Output of a DFT surrogate for known or invented materials (not simulated directly):

ML-r2SCAN+rVV10 run on two-layer FeTe (remark: this method failed a lab check) finished: interfacial work of separation = 0.324 J/m^2